Predictions of a model fitted to DFT for known or invented materials (not calculations)

According to ML-r2SCAN, a neutral O vacancy in Sr2Sn2O5 (Pbam) (O-rich) has a defect formation energy of 3.65 eV.
At the ML-r2SCAN level, a neutral La vacancy defect (Vac_La) in LaHf6Co2 (Immm) (La-rich) shows a defect formation energy of 2.35 eV.